Machine-learning estimates, not calculations

Formula	Symmetry	System	Method	Result
monoclinic HfO2	P21/c	Br on O's site next to P on Hf's site	estimated HSE06	pairing energy (Br(O) (q = -1) + P(Hf) (q = -3) ⇌ (Br(O)–P(Hf)) (q = -4), > 0 is attractive) 1.97 eV
diamond cubic Si	Fd-3m	N on Si's site next to Pd on Si's site	surrogate HSE06	pairing energy (N(Si) (q = 0) + Pd(Si) (q = 0) ⇌ (N(Si)–Pd(Si)) (q = 0), > 0 is attractive) 1.55 eV